CsScGe2S6 (space group C2/c, #15) / ML-HSE06 hybrid DFT / predicted band-gap energy 2.76 eV
Hg0.375Cd0.625S/In0.6875Ga0.3125As0.25P0.75 on Hg0.375Cd0.625S(001) / ML-HSE06 with spin–orbit coupling (remark: this method failed a lab check) / E_c(In0.6875Ga0.3125As0.25P0.75) - E_c(Hg0.375Cd0.625S) 0.55 eV
Ge3TiO8 (space group P2_1/c, #14) / ML-HSE06 hybrid DFT / predicted band-gap energy 3.69 eV
MgInAlO4 (space group P4_122, #91), point defect v(O) / ML-DD-RSH-CAM (remark: further charges may be stable) / (−/0) charge transition level above the VBM 6.13 eV
HfRu/AlGaSb2(001) metal-semiconductor junction / ML-r²SCAN with HSE06 band edges (remark: this method failed a lab check) / n-SBH 0.51 eV
Ce2Te2Se (space group R-3, #148) / ML-r²SCAN and r²SCAN+rVV10 / ε_s 15.9
β-AlIn0.25Ga0.75O3/β-Al0.5In0.5GaO3 heterostructure grown on β-Al0.75In0.5Ga0.75O3(010) / an ML model of a dielectric-dependent hybrid with spin–orbit coupling (remark: this method failed a lab check) / E_v(β-AlIn0.25Ga0.75O3) - E_v(β-Al0.5In0.5GaO3) -0.25 eV
(113)-oriented Y5AuZn4 surface (space group P4/mmm, #123) / an ML model of the study of adsorption in HSE06 (starting from r²SCAN's structures) / E_ads(O) from HSE06 -2.74 eV